Surrogate-model predictions

TiIr₃(110)/Ir(111) stack; ML-r2SCAN+rVV10; work per unit area to separate the interface into two free surfaces 5.02 J m-2
NbSb₂(201̄)/TbMg(100) stack; ML-r2SCAN+rVV10; work per unit area to separate the interface into two free surfaces 2.63 J m-2
SiSe₂(010)/Ba₃In₂O₆(001) stack; ML-r2SCAN+rVV10; work per unit area to separate the interface into two free surfaces 0.25 J m-2
P6/mmm YbSi2(11-20) on Pm-3n Mo3Ge(100); ML-r2SCAN+rVV10; work per unit area to separate the interface into two free surfaces 2.96 J m-2
MgAg(110)/InGaO₃(101̄2) stack; ML-r2SCAN+rVV10 (remark: this method failed a lab check: work of separation); work per unit area to separate the interface into two free surfaces 2.21 J m-2
PrB₆(111)/Mo₂GaC(0001) stack; ML-r2SCAN+rVV10; work per unit area to separate the interface into two free surfaces 4.01 J m-2
MnIr(110)/Y₄C₅(100) stack; ML-r2SCAN+rVV10; work per unit area to separate the interface into two free surfaces 2.43 J m-2
hexagonal Co(101̄0)/Ti(0001) stack; ML-r2SCAN+rVV10; work per unit area to separate the interface into two free surfaces 5.46 J m-2
ZnSnAs₂(100)/Bi₂OS₂(001) stack; ML-r2SCAN+rVV10; work per unit area to separate the interface into two free surfaces 0.53 J m-2
Ti₂AlC(0001)/Co₂Al₉(001) stack; ML-r2SCAN+rVV10; work per unit area to separate the interface into two free surfaces 4.01 J m-2
TaSi₂(101̄1)/ZnF₂(100) stack; ML-r2SCAN+rVV10 (remark: this method failed a lab check: work of separation); work per unit area to separate the interface into two free surfaces 1.25 J m-2
YB₄(100)/hexagonal NbN(101̄0) stack; ML-r2SCAN+rVV10; work per unit area to separate the interface into two free surfaces 2.1 J m-2
Mo₃B₂(100)/Pt(100) stack; ML-r2SCAN+rVV10; work per unit area to separate the interface into two free surfaces 5.34 J m-2
TiAlN₂(001) [rock salt (100)]/MoSe₂(0001) stack; ML-r2SCAN+rVV10 (remark: this method failed a lab check: work of separation); work per unit area to separate the interface into two free surfaces 1.19 J m-2
Cr(110)/Ca-terminated CaSnO₃(010); ML-r2SCAN+rVV10 (remark: this method failed a lab check: a work of adhesion's change between two substrates); reversible work per unit area to separate the interface into two free surfaces 1.46 J m-2
I41md NbAs(001) on I4/mcm V5Si3(100); ML-r2SCAN+rVV10; work per unit area to separate the interface into two free surfaces 5.95 J m-2
Cu(110)/KHoS₂(0001) stack; ML-r2SCAN+rVV10 (remark: this method failed a lab check: work of separation); work per unit area to separate the interface into two free surfaces 0.37 J m-2
Ta₂Si(112)/Pd(111) stack; ML-r2SCAN+rVV10; work per unit area to separate the interface into two free surfaces 4.74 J m-2
Pr(0001)/SrMg₂Bi₂(0001) stack; ML-r2SCAN+rVV10 (remark: this method failed a lab check: work of separation); work per unit area to separate the interface into two free surfaces 1.45 J m-2
Sr(111)/TaB(101); ML-r2SCAN+rVV10 (remark: this method has passed no lab check, and failed one on pairs that react); reversible work per unit area to separate the interface into two free surfaces 1.92 J m-2
P63/mmc Tl(10-10) on P4/mbm YB4(001); ML-r2SCAN+rVV10; work per unit area to separate the interface into two free surfaces 1.5 J m-2
Cu₁₅Si₄(110)/ScAlN₂(110) [wurtzite (10-10)] stack; ML-r2SCAN+rVV10 (remark: this method failed a lab check: work of separation); work per unit area to separate the interface into two free surfaces 2.39 J m-2
In₆S₇(101)/Pr₂O₂S(0001) stack; ML-r2SCAN+rVV10; work per unit area to separate the interface into two free surfaces 0.61 J m-2
TaSe₃(102̄)/NdGa₂(0001) stack; ML-r2SCAN+rVV10; work per unit area to separate the interface into two free surfaces 1.99 J m-2
CuBSe₂(101)/GdScO₃(100) stack; ML-r2SCAN+rVV10; work per unit area to separate the interface into two free surfaces 1.24 J m-2
WSi₂(101)/FeB(210) stack; ML-r2SCAN+rVV10; work per unit area to separate the interface into two free surfaces 3.35 J m-2
PtTe₂(0001)/NbAu₂(101̄1) stack; ML-r2SCAN+rVV10; work per unit area to separate the interface into two free surfaces 1.43 J m-2
SrSn(010)/TaS₃(101̄) stack; ML-r2SCAN+rVV10; work per unit area to separate the interface into two free surfaces 0.92 J m-2
Pt(100)/TiAl₃(001) stack; ML-r2SCAN+rVV10; work per unit area to separate the interface into two free surfaces 6.45 J m-2
ZrTe₂(0001)/Pt(111) stack; ML-r2SCAN+rVV10; work per unit area to separate the interface into two free surfaces 1.29 J m-2
InBi(001)/YCu₅(101̄0) stack; ML-r2SCAN+rVV10; work per unit area to separate the interface into two free surfaces 1.49 J m-2
Bi₂Al₄O₉(100)/SrZn₂As₂(101̄1) stack; ML-r2SCAN+rVV10; work per unit area to separate the interface into two free surfaces 0.31 J m-2